A fitted model's guesses for possibly hypothetical materials.

Q: What does ML-r²SCAN+rVV10 with HSE06 band edges give for a film of Zr3GeO8 (001) on CsF (110)?
A: The hole barrier from Zr3GeO8 into CsF is 0.5 eV.

Q: What does ML-HSE06 with spin–orbit coupling give for the interface of Ga0.125Al0.875As with Zn0.9375Hg0.0625Se on GaAs(001) (remark: this method failed a lab check)?
A: The hole barrier from Al0.875Ga0.125As into Hg0.0625Zn0.9375Se is 0.4 eV.

Q: What does ML-r²SCAN+U give for Ba2LuCoO5 (Pbcm, orthorhombic)?
A: The estimated energy band gap is 1.6 eV.

Task: estimate the ML model of a learned potential result for germanium-antimony-selenium glass (15 at.% Ge, 14 at.% Sb and 71 at.% Se).
Answer: mass density 4.4 g/cc

Task: estimate the ML-r²SCAN result for Sc2MnVS6 (P21/c, monoclinic).
Answer: estimated energy band gap 0.1 eV

Task: estimate the ML-r²SCAN+rVV10 with HSE06 band edges result for a film of AlGaN2 (100) [wurtzite (11-20)] on Zn3P2 (001).
Answer: hole barrier from AlGaN2 into Zn3P2 -2.1 eV

Task: estimate the ML-r²SCAN+rVV10 result for amorphous Si54Ga46 oxide (remark: a learned potential made the glass).
Answer: ΔE_f -2.5 eV per atom

Q: What does ML-r²SCAN+U give for NpWO6 (P4) (remark: without LO-TO splitting)?
A: The top zone-centre optical mode is 984 cm^-1.

Task: estimate the ML-r²SCAN+U result for the (10-2) surface of Sr2H8AuC7O5 (P-1, triclinic).
Answer: ionization potential (IP) 5.9 eV

Task: estimate the ML-HSE06 with spin–orbit coupling result for Si0.0625Ge0.875Sn0.0625/Pd0.8125Sn0.1875 on Ge0.90625Sn0.09375(001) (remark: this method failed a lab check).
Answer: hole barrier from Si0.0625Ge0.875Sn0.0625 into Pd0.8125Sn0.1875 0.8 eV

Q: What does ML-r²SCAN+rVV10 give for Sc-Si-Y-O glass (cation ratio Sc:Si:Y = 46:31:23) (remark: a learned potential made the glass)?
A: The E is 109 GPa.

Task: estimate the ML-r²SCAN result for PtIr2Zn (I4/mmm, tetragonal).
Answer: bulk elastic modulus 281 GPa

Q: What does ML-HSE06 give for an interstitial hydrogen atom (H_i) in α-cadmium chromate (remark: further charges may be stable)?
A: The charge-state transition level (+/0) referenced to the VBM is 2.1 eV.

Task: estimate the ML-r²SCAN result for a LuB2/Si (111) Schottky junction.
Answer: interfacial energy 1.1 J m⁻²

Q: What does ML-r²SCAN give for Sr4Sb2O9 (P321)?
A: The effective mass of holes is 15 m_e.

Task: estimate the ML-r²SCAN result for Zr2PdPt3O12 (Pbcn).
Answer: estimated energy band gap 0.9 eV

Q: What does ML-r²SCAN+rVV10 give for Ta (111) deposited on Mg3P2O8 (011) (remark: this method failed a lab check)?
A: The work of interfacial separation is 1.0 J m⁻².

Q: What does ML-HSE06 give for the (10-1) surface of RbAg3Se2 (C2/m, monoclinic) (from the bulk band edges)?
A: The ionization potential (IP) is 4.7 eV.

Q: What does ML-r²SCAN give for Hf5Sc3 (Cmmm, orthorhombic)?
A: The bulk elastic modulus is 82 GPa.

Task: estimate the ML-r²SCAN, quasi-harmonic to first order result for YGaO3 (P63cm, hexagonal).
Answer: r2SCAN-calculated average linear thermal expansivity at room temperature 7 ×10⁻⁶ K⁻¹

Task: estimate the ML-r²SCAN result for the (31-2) surface of Ho5Er10Ag3S24 (C2/m, monoclinic) (remark: 4f levels left out).
Answer: ionization potential (IP) 5.5 eV

Q: What does ML-r²SCAN give for a Ni4B3/AlN (0001) Schottky junction?
A: The interfacial energy is 2.2 J m⁻².

Q: What does ML-r²SCAN+rVV10 give for NaTlZrBr6 (Immm, orthorhombic)?
A: The effective mass of holes is 1.4 m_e.

Task: estimate the ML-r²SCAN+U result for Sr4NiO5 (Cmcm, orthorhombic).
Answer: heat of formation -2.6 eV per atom

Q: What does ML-r²SCAN+rVV10 give for C14H10IN3 (Cc)?
A: The electron effective mass is 7 m_e.

Task: estimate the ML-HSE06 result for ITaO4 (P21/c).
Answer: heat of formation -1.7 eV per atom

Task: estimate the ML-HSE06 with spin–orbit coupling result for the interface of Sn with Ge0.5625Si0.4375 on Si0.75Ge0.25(001) (remark: this method failed a lab check).
Answer: electron barrier from Sn into Si0.4375Ge0.5625 0.0 eV

Task: estimate the ML-r²SCAN+rVV10 with HSE06 band edges result for Pt on Sb's site in Sb2S3 (C2/m) (remark: further charges may be stable).
Answer: charge-state transition level (0/−) referenced to the VBM 0.5 eV

Q: What does ML-r²SCAN give for the (111) surface of BiMnSbS4 (Cmc21, orthorhombic)?
A: The γ_surf is 0.3 J m⁻².

Task: estimate the ML-RPBE result for the (110) surface of TbMn4Al8 (I4/mmm, tetragonal).
Answer: hydrogen adsorption energy calculated with the RPBE functional -0.4 eV

Q: What does ML-r²SCAN+rVV10 give for P-6m2 WC(10-10) on P63/m Si3N4(10-10) (remark: this method failed a lab check)?
A: The work of interfacial separation is 2.4 J m⁻².

Q: What does ML-HSE06 give for amorphous Al47La40Ti7Si6 oxide (remark: a learned potential made the glass)?
A: The estimated electronic band gap taking tail states into account is 5.0 eV.